Calculated results with some random noise added

bixbyite In₂O₃ (Ia-3), complex of a carbon-on-oxygen substitution and a tungsten-on-indium substitution by approximate HSE06 (remark: a level of C_O–W_In may be missing) → transition level above valence band (+3/+1) 2.11 eV